AuAgMg2Li2O6 (C2/m, no. 12) was studied in ML-DFT-r2SCAN (remark: without LO-TO splitting), where its maximum zone-center phonon frequency (no LO-TO splitting) equals 640 cm-1.
Ra2GeTiO6 (P4mm, no. 99) was studied in ML-DFT-r2SCAN (remark: without LO-TO splitting), where its maximum zone-center phonon frequency (no LO-TO splitting) equals 716 cm-1.
Within ML-DFT-r2SCAN, Ba2YAlO5 (Cmme) (remark: without LO-TO splitting) is found to have a maximum zone-center phonon frequency (no LO-TO splitting) of 820 cm-1.
Within ML-r²SCAN+rVV10, GaTeCl (Pnnm) (remark: without LO-TO splitting) is found to have a maximum zone-center phonon frequency (no LO-TO splitting) of 329 cm-1.
S6O18 (R-3, no. 148) was studied in ML-r²SCANh (remark: without LO-TO splitting), where its maximum zone-center phonon frequency (no LO-TO splitting) equals 1414 cm-1.
PrZnAl11O19 (P43) was studied in ML-DFT-r2SCAN (remark: without LO-TO splitting), where its maximum zone-center phonon frequency (no LO-TO splitting) equals 887 cm-1.
Zn2P2S7 (C2) was studied in ML-r²SCANh (remark: without LO-TO splitting), where its maximum zone-center phonon frequency (no LO-TO splitting) equals 599 cm-1.
TiCa3N3 (R-3, no. 148) was studied in ML-DFT-r2SCAN (remark: without LO-TO splitting), where its maximum zone-center phonon frequency (no LO-TO splitting) equals 708 cm-1.
Within ML-DFT-r2SCAN, La8AuGaAl6O24 (P-1) (remark: without LO-TO splitting) is found to have a maximum zone-center phonon frequency (no LO-TO splitting) of 773 cm-1.
Within ML-r²SCAN+U, ordered K0.5Rb0.5Ag2PO4 (I4mm, no. 107) (remark: without LO-TO splitting) is found to have a maximum zone-center phonon frequency (no LO-TO splitting) of 1076 cm-1.
Within ML-r²SCANh, wurtz-stannite MgCu2SiS4 (remark: without LO-TO splitting) is found to have a maximum zone-center phonon frequency (no LO-TO splitting) of 524 cm-1.
Within ML-r²SCAN+U, RuGaBa2O6 (Cm, no. 8) (remark: without LO-TO splitting) is found to have a maximum zone-center phonon frequency (no LO-TO splitting) of 749 cm-1.
Mn6Ca3Na3KO18 (P2_1, no. 4) was studied in ML-DFT-r2SCAN (remark: without LO-TO splitting), where its maximum zone-center phonon frequency (no LO-TO splitting) equals 776 cm-1.
Within ML-DFT-r2SCAN, Y2MnSe4 (C2/m, no. 12) (remark: without LO-TO splitting) is found to have a maximum zone-center phonon frequency (no LO-TO splitting) of 232 cm-1.
Within ML-r²SCAN+U, CoGaFe2O6 (R3, no. 146) (remark: without LO-TO splitting) is found to have a maximum zone-center phonon frequency (no LO-TO splitting) of 674 cm-1.
InGaTeO6 (Pc) was studied in ML-DFT-HSE06 (remark: without LO-TO splitting), where its maximum zone-center phonon frequency (no LO-TO splitting) equals 798 cm-1.